Surrogate-model predictions

ML-HSE06 predicts that a Ta dopant on a Zr site complexed with interstitial H in zirconium(IV) silicate (ZrSiO4) in I41/amd, tetragonal (remark: shallow levels aren't counted) has a transition level below conduction band (-1/-2) of 0.33 eV. ML-estimated r2SCAN gives diffusion of interstitial Y in ordered zinc-blende SiGe in F-43m, cubic (q=+3) a migration barrier of 1.57 eV. ML-r2SCAN predicts that Lu migration by the interstitial mechanism in WS2 in P63/mmc (bulk 2H, charge +1) has a migration barrier of 1.51 eV. estimated HSE06 predicts that Ni on Al's site next to interstitial F in alpha-Al2O3 in R-3c has a binding energy (positive if they attract) (between neutral defects) of 0.94 eV. ML-predicted HSE06 predicts that an As dopant on an O site complexed with interstitial F in bixbyite indium sesquioxide has a binding energy (positive if they attract) (As_O(+3) + F_i(-1) → As_O–F_i(+2)) of 1.57 eV. ML-predicted HSE06 gives an In dopant on a Ga site complexed with interstitial Mn in wurtzite gallium mononitride (remark: shallow levels aren't counted) a transition level above valence band (+3/+2) of 0.58 eV. ML-predicted HSE06 gives an As dopant on a Zr site complexed with a native O interstitial in hafnium zirconate (HfZrO4) in Pc, monoclinic (ordered alloy phase) (remark: shallow levels aren't counted) a transition level above valence band (-3/-5) of 4.98 eV. ML-estimated HSE06 gives S on N's site next to Te on N's site in wurtzite AlN in P63mc a binding energy (positive if they attract) (S_N(0) + Te_N(+1) → S_N–Te_N(+1)) of 0.16 eV. ML-HSE06 predicts that P on Hf's site next to Ti on Hf's site in HfO2 in Pca21 has a binding energy (positive if they attract) (P_Hf(+1) + Ti_Hf(-1) → P_Hf–Ti_Hf(0)) of 0.44 eV. surrogate HSE06 predicts that F on O's site next to Zn on Mg's site in MgO in Fm-3m has a binding energy (positive if they attract) (F_O(+1) + Zn_Mg(0) → F_O–Zn_Mg(+1)) of 0.2 eV. ML-predicted HSE06 predicts that a C dopant on a Zr site complexed with antisite O on the Zr sublattice in baddeleyite (zirconium oxide) has a binding energy (positive if they attract) (C_Zr(0) + O_Zr(-2) → C_Zr–O_Zr(-2)) of 1.36 eV. surrogate HSE06 predicts that a Si dopant on a Ca site complexed with a native F interstitial in cubic calcium difluoride has a binding energy (positive if they attract) (Si_Ca(+2) + F_i(0) → Si_Ca–F_i(+2)) of 0.43 eV.